# Output of a DFT surrogate for materials that may not exist

Formula, Symmetry, Theory, Static ε_r
tetragonal CaPdF4, I4/mcm, ML-r2SCAN+rVV10, 6.1
orthorhombic La7Re7KrO28F16, P212121, ML-PBEsol+U, 9
monoclinic Pb2As3O6Br, P21/m, ML-r2SCAN, 19
monoclinic ordered Sn0.25Si0.75O2, P2, ML-HSE06, 5.1